# Surrogate-model predictions for materials that may not exist

P63/mmc K3P(10-10) on P-4m2 InGaSb2(112) [zincblende (110)] by ML-r²SCAN+rVV10 with HSE06 band edges => VBO (K3P − InGaSb2) -0.15 eV